{"formula": "BaTa on amorphous ZrO2", "xc": "ML-DFT-r2SCAN", "remark": "a learned potential made the glass", "unrelaxed W_sep [J/m²]": 2.66}
{"formula": "a-Pu0.11Si0.21Se0.68", "xc": "an ML model of a learned potential", "mass density ρ_m [g/cm^3]": 3.70}
{"formula": "SeO2", "sg": "C2/c, monoclinic", "case": "(010) facet, from the bulk band edges", "xc": "ML-r2SCAN+rVV10", "ionization energy [eV]": 7.40}
{"formula": "a-Ge0.76Nb0.24O2.12", "xc": "ML-r2SCAN+rVV10", "remark": "a learned potential made the glass", "material density [g/cm^3]": 3.74}
{"formula": "Rb2NaFeO3", "sg": "Cmme, orthorhombic", "xc": "ML-r2SCAN+U", "remark": "without LO-TO splitting", "highest-frequency Γ mode without LO–TO splitting [cm⁻¹]": 670}
{"formula": "Ge0.96875Si0.03125/Ge0.1875Si0.8125 heterojunction, coherently strained to (001)-oriented Si", "xc": "ML-HSE06+SOC", "remark": "this method failed a lab check", "ΔE_c (Si0.8125Ge0.1875 relative to Si0.03125Ge0.96875) [eV]": -0.32}
{"formula": "Cs2Na11Ag2P5", "sg": "P63/mmc", "case": "neutral Ag vacancy, Ag-rich", "xc": "ML-r2SCAN+rVV10", "ΔE_f [eV]": 1.31}
{"formula": "Cs2PbHf2O6", "sg": "R3, rhombohedral", "case": "(11-20) facet", "xc": "an ML model of the study of adsorption in HSE06+D4 (starting from r2SCAN+rVV10's structures)", "HSE06-D4 E_ad of S [eV]": -0.41}